hexagonal MnRuSi (manganese ruthenium silicide) in P-62m by ML-r²SCAN, quasi-harmonic to first order -> mean linear thermal expansion at 300 K by r2SCAN 9.1 10⁻⁶/K
monoclinic Ba2HfSc4Si10 (barium hafnium scandium silicide) in P2/m by ML-r²SCAN, quasi-harmonic to first order -> mean linear thermal expansion at 300 K by r2SCAN 11.1 10⁻⁶/K